Crystal  Functional  Remark  Mass density [g/cm3]
amorphous B58Y42 oxide  ML-r²SCAN+rVV10  a learned potential made the glass  3.78